Estimates, from a fitted model

For each compound: ML-estimated E_g [eV]; ML-estimated bulk modulus B [GPa]; ML-estimated atomic volume [Å³]
EuAg2GeSe4: 1.8 40.2 25.2
ZnBe7S8: 4.2 100 15.01
CuCrFeS4: 0.44 80 17.32
Ba6NaSbSe7S: 2.1 35.9 31.6
As1.9Cu0.1S3: 1.9 15.8 23.8
NaLaMgSe3: 2.9 39.7 26.0
Sr0.1Ni0.9C2S2N2: 2.6 20.4 16.80
Tm0.97Er0.03Cu3Te3: 0.27 54 23.1